The (0 0 1) surface of Ba₅Zn₃ (I4/mcm) was studied in ML-RPBE, where its RPBE adsorption energy of C equals 2.79 eV.
NbNi₆Ge₄Si₂ (P6/mmm) was studied in ML-r²SCAN, where its ΔH_f equals -0.30 eV per atom.
Within ML-HSE06, a F-on-O substitution (F_O) in YBS₃O₁₂ (C2/c) (remark: further charges may be stable) is found to have a transition level ε(+/0) measured from the VBM of 3.35 eV.
the In₀.₄₃₇₅Ga₀.₅₆₂₅As–In₀.₁₂₅Al₀.₈₇₅As₀.₆₂₅Sb₀.₃₇₅ heterointerface, (110) orientation, at the in-plane lattice constant of In₀.₅Al₀.₅As was studied in ML-HSE06 with spin–orbit coupling (remark: this method failed a lab check), where its valence band offset (In₀.₄₃₇₅Ga₀.₅₆₂₅As relative to In₀.₁₂₅Al₀.₈₇₅As₀.₆₂₅Sb₀.₃₇₅) equals 0.03 eV.